Within ML-r2SCAN+U, trigonal RbLiUCl6 (P312) is found to have a VB1–VB2 splitting in the spin channel of the VBM of 0.010 eV.
monoclinic Zn(VO)2(PO4)2 (C2) was studied in ML-r2SCAN+U, where its VB1–VB2 splitting in the spin channel of the VBM equals 0.058 eV.
monoclinic Cs2UBr4Cl2 (C2/m) was studied in ML-r2SCAN+U, where its VB1–VB2 splitting in the spin channel of the VBM equals 0.065 eV.
rhombohedral Cs3Ag3CoCl8 (R-3m) was studied in ML-r2SCAN+U, where its VB1–VB2 splitting in the spin channel of the VBM equals 0.010 eV.